Estimates, from a fitted model

# ML-estimated band-gap energy [electronvolts]; ML-estimated thermal conductivity k [W/(m K)]; ML-estimated atomic volume [Å³/atom]; ML-estimated bulk modulus [GPa]; ML-estimated formation enthalpy [eV/at.]
K2ZrTlSe4: 1.82, 0.63, 30.0, 24.4, -1.27
Rb2LuAlS2Se2: 3.21, 1.05, 28.5, 28.9, -1.71
FeH2NO5: 2.84, 2.52, 9.99, 35.7, -0.88
BaZrSe3: 1.08, 0.79, 27.6, 61, -1.89
SrYAgSe3 (C2/m): 2.20, 1.13, 25.4, 50, -1.71
YbLa0.83Mn0.17O3: 3.45, 2.68, 14.05, 143, -3.63
SnH5CI2.45Br0.55N2: 1.70, 1.08, 20.3, 10.1, -0.32
Dy2.4Nd1.6GaSbS9: 2.08, 0.70, 22.3, 66, -1.75
Sr5Si3Sb2Se3O11: 2.77, 1.38, 17.79, 60, -2.65
Hg2P7S3I2Cl: 1.82, 0.90, 25.4, 24.0, -0.26
CdCo2SeO4: 2.27, 3.47, 12.85, 108, -1.17
Ba3Gd2(PSe4)4: 2.28, 0.75, 28.1, 30.3, -1.17
V3P2O9: 1.09, 4.70, 11.11, 99, -2.59
Ag2ZrF2(TeO3)2: 3.07, 0.63, 14.56, 48.4, -1.78
AgCuHgSiS4: 1.86, 0.60, 20.6, 71, -0.46
CsCdCIO3: 4.26, 0.87, 23.0, 26.3, -1.57
AgCdInSe3: 1.51, 0.81, 27.6, 47.2, -0.55
AgGaGe0.3Si0.7Se4: 2.38, 0.65, 24.2, 40.4, -0.54
Cs3Sm(AsSe4)2: 1.64, 0.51, 34.2, 15.5, -1.00
K2Hg3Te4: 1.48, 0.384, 34.1, 21.0, -0.54
Mn0.94Ba0.06Te: 1.47, 1.57, 26.9, 36.5, -0.62
In7Sb3As4: 0.13, 7.6, 30.6, 54, -0.21
KCa2Nb2.94Ta0.06O10: 3.51, 1.90, 13.80, 96, -3.03
Ag0.6Cu2.4PS4: 2.38, 0.91, 18.29, 84, -0.36